# Neural-network predictions for materials that may not exist (not simulated directly)

Calculations on a-W-Si-H (33 at.% Si and 6 at.% H, balance W, density 1.987 g/cm³) with ML-r²SCAN+rVV10 (remark: a learned potential made the glass) yield a Young's modulus of elasticity of 202 GPa.
With ML-r2SCAN, we obtain for Zn4CsAs2P (P4/mmm, tetragonal) a compression modulus of 40.6 GPa.
Calculations on Ca6Au5Sn (Immm) with ML-r2SCAN yield a compression modulus of 53 GPa.
With ML-r²SCAN+rVV10, we obtain for VIr2O7(11-1) surface (C2/c, monoclinic) a γ_surf of 1.48 J/m2.
Calculations on Ni6ZnO8(100) surface (Fm-3m, cubic) with ML-r²SCAN+rVV10 yield a WF of 5.23 eV.
Calculations on GaAu3BaS4 (C2/m, monoclinic) with ML-r2SCAN yield a compression modulus of 30.4 GPa.
With ML-r2SCAN, we obtain for Ir7SnCuBi4Te3Se8 (R3, rhombohedral) a predicted Eg of 0.34 eV.
With ML-r²SCAN with HSE06 band edges, we obtain for substitutional carbon on the oxygen site in AuAgBa4O6 (Cmcm, orthorhombic) (remark: further charges may be stable) a trap level Et − Ev (0/-) of 2.00 eV.
With an ML model of a dielectric-dependent hybrid+SOC, we obtain for the Y0.5Bi0.5Sc0.5In0.5O3/Ba0.5Pb0.5Hf0.75Sn0.25O3 heterojunction, strained to SrHfO3 (001) (remark: this method failed a lab check) a ΔEc (second layer relative to the first layer) of -0.19 eV.
Calculations on Ni3Au4 (I4/mmm) with ML-r2SCAN yield a predicted Eg of 0.00 eV.
With ML-r²SCAN+rVV10, we obtain for a hexagonal La10Si8O3(10-10)/orthorhombic Sb2Se3(100) stack (remark: this method failed a lab check) a separation work of 1.65 J/m2.
With ML-r2SCAN, we obtain for BeIn7Ti6(10-11) surface (R-3, rhombohedral) a WF of 4.21 eV.
With ML-PBEsol, we obtain for Co3Ti2Mg (R-3c, rhombohedral) a predicted Eg of 0.00 eV.
Calculations on HfSe3 (P2_1/m, monoclinic) with ML-r²SCAN+rVV10 (remark: without LO-TO splitting) yield a highest optical phonon frequency at Γ of 282 cm^-1.
With ML-HSE06, we obtain for a substitutional manganese impurity in Si (Fd-3m, cubic) (remark: further charges may be stable) a trap level Et − Ev (+/0) of 0.07 eV.
Calculations on Ag(001) on Bi2O3(010) (bismite structure) with ML-r²SCAN+rVV10 with HSE06 band edges yield an Ec − EF at the interface of 1.19 eV.
Calculations on TiFe2O5(011) surface (Cmcm, orthorhombic) (from the bulk band edges) with ML-HSE06 yield an ionisation energy of 7.16 eV.
With ML-r²SCAN+rVV10 with HSE06 band edges, we obtain for orthorhombic Sb2S3(100) on rhombohedral NaScO2(0001) a ΔEv (film relative to the substrate) of -0.57 eV.
With ML-r²SCAN, quasi-harmonic to first order, we obtain for Mg3Y2Sr (P4/mmm, tetragonal) a mean linear thermal expansion coefficient at 300 K from r2SCAN of 15.5 ×10⁻⁶ K⁻¹.
Calculations on ZnNiGeO4(100) surface (Pnma, orthorhombic) with ML-r2SCAN yield an ionisation energy of 5.67 eV.
With ML-r²SCAN+U, we obtain for FeSiP3O11(10-11) surface (R-3c, rhombohedral) (from the bulk band edges) an ionisation energy of 9.38 eV.
With ML-r2SCAN, we obtain for the (111) surface of BiMg2O4 (Fd-3m) a γ_surf of 0.97 J/m2.
With ML-r²SCAN+rVV10, we obtain for VNb2N(311) surface (Fm-3m, cubic) a WF of 3.61 eV.
Calculations on Bi2Al2Ba2O13 (C2/c, monoclinic) with ML-r2SCAN (remark: without LO-TO splitting) yield a highest optical phonon frequency at Γ of 1013 cm^-1.
With ML-r²SCAN with HSE06's shift, we obtain for amorphous Si70Zn21La9 oxynitride with 22% N (remark: a learned potential made the glass; this method failed a lab check) a predicted band gap energy by the Tauc method of 5.09 eV.
With ML-r2SCAN, we obtain for RuLa5Ge2 (Pbam, orthorhombic) a shear modulus G of 24.1 GPa.
With ML-r2SCAN, we obtain for a neutral silicon vacancy in NiCaGeSi (Cmcm, orthorhombic) (in the silicon-rich limit) a defect formation energy of 1.79 eV.
With ML-r²SCAN+rVV10 with HSE06 band edges, we obtain for monoclinic HgCdO2(11-1) contacted by hexagonal YB2(10-11) (remark: this method failed a lab check) an Ec − EF at the interface of -0.11 eV.
With ML-r²SCAN+rVV10, we obtain for bilayer Pd2TlSe3 (remark: this method failed a lab check) an interfacial work of separation of 0.526 J/m2.
Calculations on KMoS2 (P2/m) with ML-r²SCAN+rVV10 yield a mh of 2.37 m_e.
Calculations on the Ga2AsP(110)–PdZn interface with ML-r2SCAN yield an interface energy of 0.99 J/m2.
With an ML model of the study of a defect (r²SCAN, against HSE06's band edges), we obtain for the hydrogen interstitial in antifluorite Be2C (remark: further charges may be stable) a defect formation energy E_f (EF at midgap, most favorable chemical potentials) of 3.20 eV.